ML-r2SCAN meta-GGA gives a neutral carbon-site vacancy in RuHfC (P4/mmm, #123) (at the C-rich extreme) a formation energy of 0.55 eV.
ML-r2SCAN+rVV10 predicts that OsTlNaRbBr4F4 (P-1, #2) has a hole mass of 6.1 m_e.
ML-r2SCAN meta-GGA gives yttrium oxyfluoride (P2_1/c, #14) a hole mass of 2.59 m_e.
ML-HSE06 hybrid DFT predicts that a neutral oxygen-site vacancy in TaAgGeO5 (C2/c, #15) (at the O-rich extreme) has a formation energy of 3.40 eV.
ML-r2SCAN meta-GGA gives Nb3Pb on AlP(001) an interface energy of 0.63 J/m².
ML-r2SCAN+rVV10 predicts that V2P2Se5 (P1, #1) has a shear modulus of 19.7 GPa.
ML-HSE06 hybrid DFT predicts that Hf8Ti7RuO32 (Cmm2) has a predicted band gap of 2.55 eV.
ML-r2SCAN meta-GGA gives amorphous SiO2/HfO2 with a dipole layer of Pm oxide (remark: a learned potential made the glass; this method failed a lab check; the HfO2 is largely crystalline) a threshold shift of -0.546 V.
ML-r2SCAN meta-GGA predicts that Sc2RhSn6 (Cmmm) has a shear modulus of 40.5 GPa.
ML-r2SCAN meta-GGA predicts that ScCuTeO6 (P4_2nm, #102) has a predicted band gap of 0.91 eV.
ML-r2SCAN+rVV10 predicts that a-(GeO2)0.663(WO3)0.155(TiO2)0.145(Al2O3)0.036 (remark: a learned potential made the glass) has a density of 3.96 g/cm³.
ML-HSE06 hybrid DFT gives the (11-2) surface of AlGaZnCu2Se5 (P1, #1) (from the bulk band edges) an ionization energy of 5.75 eV.
ML-r2SCAN+rVV10 predicts that Fr2PCl5 (I4mm, #107) has a predicted band gap of 3.27 eV.
ML-r2SCAN+U gives Cd2Mn9O13 (P-1) a formation energy of -1.90 eV per atom.
ML-r2SCAN with HSE06 band edges gives an oxygen-site vacancy in beta-zinc oxalate (at the defect's most favorable μ limit) (remark: further charges may be stable) a formation energy with Fermi level in mid gap of 2.59 eV.
ML-HSE06 hybrid DFT predicts that CeNa2TeO6 (R-3, #148) has a predicted band gap of 3.81 eV.